Estimated by a model fitted to DFT

surrogate r2SCAN+rVV10 run on orthorhombic SrSn(111) on a tetragonal TaP(103) substrate finished: work of separation W_sep = 1.46 J/m^2
surrogate r2SCAN+rVV10 run on hexagonal Zr(0001) on a monoclinic Pt3Si(110) substrate finished: work of separation W_sep = 5.07 J/m^2
surrogate r2SCAN+rVV10 run on P6/mmm YGa2(0001) on Pm-3m ScPd3(111) finished: work of separation W_sep = 2.95 J/m^2
surrogate r2SCAN+rVV10 run on Fm-3m NaCl(100) on R-3m Ba2PCl(01-12) finished: work of separation W_sep = 0.33 J/m^2
surrogate r2SCAN+rVV10 run on cubic HoHg(111) on a cubic Pb(100) substrate finished: work of separation W_sep = 1.78 J/m^2
surrogate r2SCAN+rVV10 run on I4/mcm Co2B(101) on P-3m1 MgCl2(0001) (remark: this method failed a lab check: work of separation) finished: work of separation W_sep = 0.38 J/m^2
surrogate r2SCAN+rVV10 run on tetragonal MgSiAs2(101) on a hexagonal LaSeF(10-10) substrate finished: work of separation W_sep = 0.67 J/m^2
surrogate r2SCAN+rVV10 run on paratellurite-structured TeO2(101) with a CuPd(110) overlayer (remark: this method failed a lab check: a work of adhesion's change between two substrates) finished: work of separation W_sep = 0.96 J/m^2
surrogate r2SCAN+rVV10 run on trigonal CaCd2Sb2(0001) on a rhombohedral TlErS2(0001) substrate finished: work of separation W_sep = 0.31 J/m^2
surrogate r2SCAN+rVV10 run on I4/mcm Zr2Si(001) on Fm-3m PbTe(100) (remark: this method failed a lab check: work of separation) finished: work of separation W_sep = 2.3 J/m^2
surrogate r2SCAN+rVV10 run on CrB-structured YSi(111) with a Mg(0001) overlayer (remark: this method has passed no lab check, and failed one on pairs that react) finished: work of separation W_sep = 1.35 J/m^2
surrogate r2SCAN+rVV10 run on cubic Mo3Ga(100) on an orthorhombic MoGe2(101) substrate finished: work of separation W_sep = 3.92 J/m^2
surrogate r2SCAN+rVV10 run on tetragonal Sn(101) on a cubic Si(111) substrate (remark: this method failed a lab check: work of separation) finished: work of separation W_sep = 2.04 J/m^2
surrogate r2SCAN+rVV10 run on cubic RbI(110) on a tetragonal Cu2ZnSnS4(100) substrate finished: work of separation W_sep = 0.31 J/m^2
surrogate r2SCAN+rVV10 run on orthorhombic MoP2(010) on a cubic Li2O(111) substrate (remark: this method failed a lab check: work of separation) finished: work of separation W_sep = 0.37 J/m^2
surrogate r2SCAN+rVV10 run on P63/mmc Dy(10-11) on Im-3m W(110) finished: work of separation W_sep = 3.58 J/m^2